Properties predicted by machine learning for materials that may not exist

When amorphous Ti82Ta18 oxide is calculated with ML-r2SCAN with HSE06's shift (remark: a learned potential made the glass; this method failed a lab check), the estimated Tauc bandgap Eg is 4.1 eV.
We ran ML-r2SCAN with HSE06's shift on non-crystalline Ge25Sb11P36S28 (remark: a learned potential made the glass; this method failed a lab check) and found that its estimated Tauc bandgap Eg is 1.0 eV.